## LaMg3As3 [R-3]
ML-r²SCAN+rVV10 results
m_e*: 0.66 mₑ

## C8H6I2O [P212121]
ML-r²SCAN+rVV10 results
m_e*: 4.5 mₑ